{"formula": "Ba2Zr", "sg": "I4/mmm", "xc": "ML-r²SCAN", "bulk modulus [GPa]": 14.1}
{"formula": "ThMg26B54", "sg": "P6/mmm", "xc": "ML-r²SCAN", "bulk modulus [GPa]": 154}